These calculated values have been blurred a little, so none is exact

With approximate HSE06 hybrid DFT, we obtain for the Feᵢ-Sn_Si complex in c-Si a binding energy (positive if they attract) (Fermi level at the valence band's top) of 0 eV.

With approximate HSE06 hybrid DFT, we obtain for the Vac_O-N_O complex in o-HfO₂ in Pca2₁ (remark: a level of N_O–v_O may be missing) a binding energy (positive if they attract) (N_O(-1) + v_O(0) → N_O–v_O(-1)) of 0.38 eV.

Calculations on La on Zr's site next to Nb on Zr's site in monoclinic ZrO2 in P21/c with approximate HSE06 hybrid DFT (remark: the host may rearrange around La_Zr–Nb_Zr(+2); the host may rearrange around La_Zr(+1)) yield a binding energy (positive if they attract) (La_Zr(+1) + Nb_Zr(+1) → La_Zr–Nb_Zr(+2)) of 0.37 eV.

Calculations on Cl on C's site next to interstitial H in 4H-SiC in P63mc with approximate HSE06 hybrid DFT yield a binding energy (positive if they attract) (Cl_C(+2) + H_i(-1) → Cl_C–H_i(+1)) of 2.25 eV.

With approximate HSE06 hybrid DFT, we obtain for the La_Al-La_Al complex in alpha-Al₂O₃ a binding energy (positive if they attract) (La_Al(0) + La_Al(+1) → La_Al–La_Al(+1)) of 0.58 eV.